Cu(100)/PbTe(100) was studied in ML-r2SCAN+rVV10 with HSE06 band edges (remark: this method failed a lab check), where its n-type SBH equals -0.36 eV.
Within an ML model of a learned potential, Si31.1La4.2O56.9N7.8 glass is found to have a mass density (ρ) of 2.85 g/cm³.
AmKS4 [P4/nbm, tetragonal] was studied in ML-r2SCAN+rVV10 (remark: without LO-TO splitting), where its ω_max(Γ) equals 464 cm⁻¹.
TiN(100)/CdCl2(0001), lattice match 2 was studied in ML-r2SCAN+rVV10 with HSE06 band edges (remark: this method failed a lab check), where its n-type SBH equals -0.01 eV.
Within ML-r2SCAN, TaV15P64 [C2] is found to have a room-temperature resistivity of 145 μΩ-cm.
Within ML-r2SCAN, NSbZr2 [P-3m1, trigonal] is found to have a predicted band gap of 0.00 eV.
Within ML-r2SCAN+rVV10, amorphous Hf66Lu17Co17 oxynitride with 50% N (remark: a learned potential made the glass) is found to have a mass density (ρ) of 9.55 g/cm³.
Cs3H8Na5 [R-3m, rhombohedral] was studied in ML-r2SCAN, where its hole effective mass mp* equals 1.41 m_e.
Within ML-r2SCAN+U+rVV10, manganese sulfite [R-3, rhombohedral] is found to have a hole effective mass mp* of 6.2 m_e.
Within ML-HSE06, Au3Cs2GeK3S13 [Cc, monoclinic] is found to have a predicted band gap of 3.01 eV.
Ti2N(111)/Ga3Ge(110) (P-4m2) [diamond structure (100)], lattice match 3 was studied in ML-r2SCAN+rVV10 with HSE06 band edges (remark: this method failed a lab check), where its n-type SBH equals 0.50 eV.
Si-Sr-Ta-O glass (cation ratio Si:Sr:Ta = 55:30:15) was studied in an ML model of a learned potential, where its mass density (ρ) equals 3.89 g/cm³.
Within ML-r2SCAN, Ir4Mo5Pd [P4/mmm, tetragonal] is found to have a heat of formation of -0.24 eV/atom.
TiTe2/ML InSe was studied in ML-r2SCAN+rVV10 with HSE06 band edges (remark: this method failed a lab check), where its n-type SBH equals 0.92 eV.
La4GeSe3 [I4/mmm] was studied in ML-PBEsol, where its K0 equals 71 GPa.
Within ML-r2SCAN, Al4Ba3Ca3P8 [Pnnm, orthorhombic] (temperature: 300 K) is found to have a lattice thermal conductivity κ_pure of isotopically pure material of 2.85 W/m·K.